Estimated by a model fitted to DFT

ML-predicted r2SCAN+rVV10 gives Pm-3m TaIr3(111) on R-3m Sr3P2O8(0001) (remark: this method failed a lab check: work of separation) an interface separation energy of 0.98 J m-2.
ML-predicted r2SCAN+rVV10 predicts that I4/m Zr5Te4(110) on Fddd TiSi2(111) has an interface separation energy of 1.13 J m-2.
ML-predicted r2SCAN+rVV10 gives SiC (111)A (F4̄3m) with a ZnO (0001)A overlayer an interface separation energy of 5.7 J m-2.
ML-predicted r2SCAN+rVV10 predicts that Im-3m Mo(110) on Fm-3m LaN(100) (remark: this method failed a lab check: work of separation) has an interface separation energy of 2.4 J m-2.